At the ML-r2SCAN level, the (10-12) surface of Y2ScBi2Po in P63/mmc shows a work function of 3.37 eV.
According to ML-r2SCAN, the (0001) RhMn$_{2}$O$_{6}$ surface in #162 has a work function of 7.14 eV.
At the ML-r2SCAN level, HgAsF$_{6}$Cl in #5 shows an ε(0) of 7.1.
According to ML-HSE06 + spin-orbit coupling, SiGe (Ge fraction 0.3125)/Al$_{0.5}$Ga$_{0.5}$As$_{0.1875}$P$_{0.8125}$ on MgS(110) (remark: this method failed a lab check) has a valence band step from Al$_{0.5}$Ga$_{0.5}$As$_{0.1875}$P$_{0.8125}$ to Si$_{0.6875}$Ge$_{0.3125}$ of 0.68 eV.
At the ML-r2SCAN level, Ta$_{8}$Al$_{3}$SiNi$_{36}$ in #123 shows an E$_{f}$ of -0.35 eV atom⁻¹.
According to ML-r2SCAN, the largely disordered SrW/ZrO$_{2}$ interface, with 4.5 interfacial O atoms per nm² (remark: a learned potential made the glass) has a work per unit area to separate the interface without relaxation of 3.25 J/m².
At the ML-r2SCAN+rVV10 with HSE06 band edges level, arsenic on the erbium site in AlErAs$_{2}$ in #115 (defect formation energy minimized over growth conditions) (remark: further charges may be stable) shows a defect formation energy E^f for a mid-gap Fermi level of 1.17 eV.
According to ML-r2SCAN+rVV10 with HSE06 band edges, N on Se's site in CdZnSe2 in Cm (in the growth that favours it most) (remark: further charges may be stable) has a defect formation energy E^f for a mid-gap Fermi level of 2.34 eV.
According to ML-r2SCAN, amorphous Si55Ta26Ti19 oxynitride with 25% N (remark: a learned potential made the glass) has an estimated band gap E$_{g}$ including band-tail states of 2.24 eV.
According to ML-r2SCAN+U, WCrMnO$_{6}$ in #15 has a hole effective mass m$_{p}$* of 2.81 mₑ.
At the ML-HSE06 level, amorphous Ge29Si17Sb17Te37 (remark: a learned potential made the glass) shows an estimated E$_{gap}$ (excl. tail states) of 1.34 eV.
According to ML-r2SCAN with HSE06 band edges, O on F's site in GaB2O4F in P32 (remark: further charges may be stable) has a charge-state transition level (0/−) referenced to the VBM of 2.72 eV.
According to an ML model of a dielectric-dependent hybrid + spin-orbit coupling, SrHf$_{0.75}$Ti$_{0.25}$O$_{3}$/Ba$_{0.5}$Pb$_{0.5}$Sn$_{0.25}$Ti$_{0.75}$O$_{3}$ on SrTiO$_{3}$(001) (remark: this method failed a lab check) has a conduction band step from SrHf$_{0.75}$Ti$_{0.25}$O$_{3}$ to Ba$_{0.5}$Pb$_{0.5}$Sn$_{0.25}$Ti$_{0.75}$O$_{3}$ of -1.16 eV.
According to ML-r2SCAN+rVV10, YPt$_{3}$(100) on MnTiO$_{3}$(10$\bar{1}$4) (remark: this method failed a lab check) has a work of interfacial separation of 1.83 J/m².
According to ML-PBEsol, the (110) CsCl-type AlRe surface has a work function of 4.88 eV.
At the ML-r2SCAN+rVV10 with HSE06 band edges level, NaCl(100) grown on NiF$_{2}$(100) shows a valence band step from NiF$_{2}$ to NaCl of 0.57 eV.
According to ML-r2SCAN, Ta4WRh in P42/nnm has a ħω_p of 4.73 eV.
At the ML-r2SCAN level, a ScNi$_{2}$/diamond(110) Schottky contact shows an interfacial energy per unit area (γ$_{int}$) of 3.59 J/m².
At the ML-r2SCAN level, Tl3Mo6WO22 in Cmcm shows a modulus of elasticity in shear of 25.7 GPa.
According to ML-r2SCAN+rVV10, HfN(100) on MnAs(10$\bar{1}$0) (remark: this method failed a lab check) has a work of interfacial separation of 1.78 J/m².
According to ML-r2SCAN+rVV10 with HSE06 band edges, NdSF(001) grown on MgAl$_{2}$C$_{2}$(10$\bar{1}$1) (remark: 4f levels left out) has a valence band step from MgAl$_{2}$C$_{2}$ to NdSF of -2.09 eV.
At the ML-r2SCAN level, CuCrSrAs$_{2}$ in #119 shows an estimated VBM–CBM gap of 0.00 eV.
At the ML-r2SCAN level, Na2ScCl5 in Cmcm shows an estimated VBM–CBM gap of 4.13 eV.
According to ML-r2SCAN+rVV10 with HSE06 band edges, Cu$_{3}$Au(111) on a Bi$_{2}$O$_{3}$(010) substrate has a Φ$_{Bn}$ of 1.33 eV.